Machine-learning estimates, not calculations

1. cubic SiC (silicon carbide) in F-43m, #216, In hopping between interstitial positions, 3C, 1+ charge state: surrogate r2SCAN migration barrier 2.31 eV
2. TiO2 in I41/amd, F migration by the vacancy mechanism, anatase, on O's site, paired with a vacancy of O, charge +3: ML-estimated r2SCAN migration barrier 1.27 eV